crystal; space group; system; functional; remark; result
LiCdCuSe2O2; I4_1/a; -; ML-r²SCAN, quasi-harmonic to first order; -; mean linear thermal expansion at 300 K by r2SCAN 15 10⁻⁶/K
SiSbAsS6; P-4; -; ML-r²SCAN+rVV10; -; shear modulus 10 GPa
bismuth niobium silicon oxide glass (Bi0.51Nb0.29Si0.2O1.89); -; -; ML-r²SCAN+rVV10; a learned potential made the glass; Young's modulus 57 GPa
Si-Zr-O glass (cation ratio Si:Zr = 69:31); -; -; ML-r²SCAN+rVV10; a learned potential made the glass; density 3.1 g/cm³
Pnma Ca2SiO4(100) contacted by Pm-3m HfIr3(111), lattice match 2; -; -; ML-r²SCAN+rVV10 with HSE06 band edges; this method failed a lab check; electron barrier 2.4 eV
PdB; Pnma; -; ML-r²SCAN, quasi-harmonic to first order; -; mean linear thermal expansion at 300 K by r2SCAN 9 10⁻⁶/K
AlAs/AlAsP (P fraction 0.1875) interface on a (001) AlAs substrate; -; -; ML-HSE06 + spin-orbit coupling; this method failed a lab check; electron barrier from the first layer into the second -0.1 eV
Cr2O(013); Fddd; -; ML-r²SCAN; -; work function 3.9 eV
GaN; F-43m; N on Ga's site; ML-DD-RSH-CAM; further charges may be stable; transition level above valence band (+1/0) 2.3 eV
silicon tantalum calcium oxide glass (Si0.67Ta0.18Ca0.15O1.94); -; -; ML-r²SCAN with HSE06's shift; "a learned potential made the glass; this method failed a lab check"; predicted Tauc gap 5.4 eV
Ra2SrBi2; Ibam; -; ML-r²SCAN+rVV10; -; predicted band gap 0.8 eV
Sr4Bi2O(103); I4/mmm; from the bulk band edges; ML-HSE; -; ionization energy 2.2 eV